Approximate values: calculated results with some random noise added.

For the band offset CBM(Ca₂Sn) − CBM(SrHCl) for Pnma Ca2Sn(001) on P4/nmm SrHCl(001), the approximate r²SCAN+rVV10 with HSE06 band edges value is -0.29 eV.
With approximate r²SCAN+rVV10 with HSE06 band edges, the band offset CBM(DyNiSb) − CBM(BaAu₂P₄) for the half-Heusler DyNiSb(110)/orthorhombic BaAu₂P₄(001) interface (remark: 4f levels left out) is -0.08 eV.
Next is the cubic CaS(100)/X₁-La₂SiO₅(101̄) interface, where approximate r²SCAN+rVV10 with HSE06 band edges puts the band offset CBM(CaS) − CBM(La₂SiO₅) at -0.64 eV.
In approximate r²SCAN+rVV10 with HSE06 band edges, the band offset CBM(BiPO₄) − CBM(CuGaS₂) associated with P3121 BiPO4(10-10) on I-42d CuGaS2(101) is 0.55 eV.
Based on approximate r²SCAN+rVV10 with HSE06 band edges, the band offset CBM(PbSe) − CBM(Li₃P) for the cubic PbSe(111)/hexagonal Li₃P(101̄0) interface is estimated at -0.5 eV.
The value we adopt for the approximate r²SCAN+rVV10 with HSE06 band edges band offset CBM(HgCdTe₂) − CBM(SrNiF₆) of the tetragonal HgCdTe₂(100) [zincblende (110)]/rhombohedral SrNiF₆(101̄0) interface is about -0.4 eV.
When R-3c Ga2O3(0001) on Pnma LaBO3(100) is treated with approximate r²SCAN+rVV10 with HSE06 band edges, the band offset CBM(Ga₂O₃) − CBM(LaBO₃) is -2.44 eV.
[approximate r²SCAN+rVV10 with HSE06 band edges] The band offset CBM(GeS) − CBM(Rb₂Te) for the orthorhombic GeS(001)/cubic Rb₂Te(110) interface is -1.00 eV.
The approximate r²SCAN+rVV10 with HSE06 band edges number for the band offset CBM(AgScSe₂) − CBM(ZnF₂) of the trigonal AgScSe₂(101̄2)/tetragonal ZnF₂(100) interface is -0.4 eV.
